Surrogate-model predictions

compound; system; theory; binding energy, neutral complex from neutral partners [eV]
m-HfO2; substitutional calcium on the hafnium sublattice paired with a Mo_Hf substitution; ML-predicted HSE06; 4.53